Task: estimate the ML-r2SCAN meta-GGA result for KLa2O24P8Rb [P21, No. 4].
Answer: ΔHf -2.67 eV/atom

Task: estimate the ML-r2SCAN meta-GGA result for a VB/BP(001) Schottky junction.
Answer: energy per unit interface area 2.52 J/m2

Task: estimate the ML-r2SCAN meta-GGA result for As2Gd4Se3 [C2/m, No. 12].
Answer: shear modulus μ 35.1 GPa

Q: What does ML-r2SCAN meta-GGA give for Hf8S [I4/mmm, No. 139]?
A: The plasma energy ħω_p is 2.93 eV.

Q: What does ML-HSE06 hybrid DFT give for BaCa3Sb2O [I4mm]?
A: The estimated bandgap is 1.28 eV.

Q: What does ML-r2SCAN meta-GGA give for MoO7SSr2 [P21, No. 4] (temperature: 300)?
A: The isotope-pure κph at T = 300 K, averaged over directions (BTE, r2SCAN) is 0.97 W/mK.

Q: What does ML-r2SCAN+rVV10 give for Ni(001) on top of C40-structured TaSi2(11−21) (remark: this method failed a lab check)?
A: The work of separation is 4.66 J/m2.

Task: estimate the ML-r2SCAN meta-GGA result for an isolated V impurity in Sn [P63/mmc, No. 194].
Answer: enthalpy of dissolution of the solute from its elemental form 1.44 eV

Task: estimate the ML-r2SCAN with HSE06's shift result for a-Si0.44Al0.2Ca0.19Zr0.17O1.022N0.459 (remark: a learned potential made the glass; this method failed a lab check).
Answer: estimated Tauc gap energy ET 4.17 eV

Q: What does ML-r2SCAN meta-GGA give for Dy2O7Pb2 [Fd-3m, No. 227]?
A: The bulk modulus is 162 GPa.

Q: What does ML-r2SCAN meta-GGA give for Hf3Ge2 on BeTe(001)?
A: The energy per unit interface area is 0.84 J/m2.

Q: What does an ML model of a dielectric-dependent hybrid + spin-orbit coupling give for the β-Ga1.25Al0.75O3–β-In0.5Al1.5O3 heterointerface on a (010) β-In0.25Ga1.75O3 substrate (remark: this method failed a lab check)?
A: The valence band offset ΔEv (positive if lower in the second layer) is 0.28 eV.

Q: What does ML-r2SCAN meta-GGA give for amorphous La54Sb46 oxide (remark: a learned potential made the glass)?
A: The formation energy is -2.73 eV/atom.

Q: What does ML-r2SCAN meta-GGA give for the (100) surface of CdSb2 [Pna21]?
A: The ionization potential (IP) is 4.63 eV.

Q: What does ML-r2SCAN meta-GGA give for an isolated Hf impurity in Tc [P63/mmc, No. 194]?
A: The enthalpy of dissolution of the solute from its elemental form is -0.21 eV.

Q: What does ML-r2SCAN+rVV10 give for Ce3TlO [Pm-3m]?
A: The estimated bandgap is 0.00 eV.